In place of calculations or measurements, all entries below give a machine-learned model's estimate of what the named method would yield. Some random noise has been added.

For silver(111) on Ta-terminated tantalum diboride (0001) (aluminium diboride structure) with boron at 6.9 atoms per nm² trapped beneath the film (remark: not checked against measurements), we find the estimated r²SCAN separation energy per unit area (after relaxation, impurity kept on the side that minimizes the energy) to be 2.8 J m⁻².
We consider silver(111)/N-terminated ditantalum nitride (11-21) (ε-Fe2N structure) with a sheet density of 6.9e14 chlorine atoms per cm² between film and substrate (remark: not checked against measurements), for which the estimated r²SCAN separation energy per unit area (after relaxation, impurity kept on the side that minimizes the energy) is 0.13 J m⁻².
According to estimated r2SCAN+rVV10, the work of separation after relaxation for a film of copper(111) on Hf-terminated hafnium diboride (0001) (aluminium diboride structure) with titanium impurities at 1.0e15 cm⁻² at the interface (remark: this method has passed no lab check, and failed one on pairs that react) equals 3.9 J m⁻².
The value we adopt for the estimated r²SCAN impurity-modified work of separation of an interface holding oxygen at 5.3 atoms per nm² between iridium(111) and Al-terminated titanium aluminum carbide 312 (0001) (312 MAX structure) (remark: not checked against measurements) is 3.7 J m⁻².
With estimated r²SCAN, the relaxed adhesion energy (work per area to split the interface, minimized over which surface keeps the impurity) for the interface between platinum(001) and hafnium oxide (-111) (baddeleyite structure) containing 13.0 atoms of sulfur per square nanometre (remark: not checked against measurements) is 0.08 J m⁻².
For dititanium nitride (111) (anti-rutile structure) coated with tantalum(110), with aluminum at a coverage of 0.19 ML at the boundary (remark: not checked against measurements), the film-substrate work of separation (including relaxation, with the impurity remaining on the surface where it is more stable) at the estimated r²SCAN level of theory is 3.1 J m⁻².
We consider copper(111) on BaO-terminated barium zirconate (001) (cubic perovskite structure) with chlorine at an areal density of 2.8 nm^-2 between them (remark: not checked against measurements), for which the estimated r²SCAN work of separation (relaxed, with the impurity staying on whichever surface gives the lower energy) is 0.2 J m⁻².
Estimated r²SCAN | osmium(0001) deposited over hydrogen at an areal density of 12.0 nm^-2 on B-terminated niobium diboride (0001) (aluminium diboride structure) (remark: not checked against measurements) | relaxed work of adhesion | 1.11 J m⁻²
Applied to the nickel(001)/titanium nitride (001) (rock salt structure) stack with oxygen at a dose of 6.2e14 cm^-2 between the layers (remark: not checked against measurements), estimated r²SCAN gives the work of separation after relaxation as 1.2 J m⁻².
The estimated r²SCAN number for the work of separation (relaxed, with the impurity staying on whichever surface gives the lower energy) of the thallium(0001)/palladium silicide (0001) (Fe2P structure) boundary decorated with carbon at a coverage of 1.31 ML (remark: not checked against measurements) is 0.72 J m⁻².
The work of separation that estimated r²SCAN assigns to rhenium(0001) on hafnium oxide (101) (tetragonal zirconia structure) with 6.7 atoms of fluorine per square nanometre trapped beneath the film (remark: not checked against measurements) is 1.3 J m⁻².
If estimated r2SCAN+rVV10 is used for a film of indium(101) on B-terminated dimolybdenum boride (001) (CuAl2 structure) with carbon at a coverage of 0.55 ML at the interface (remark: this method has passed no lab check, and failed one on pairs that react), the resulting relaxed adhesion energy (work per area to split the interface, minimized over which surface keeps the impurity) is 1.4 J m⁻².
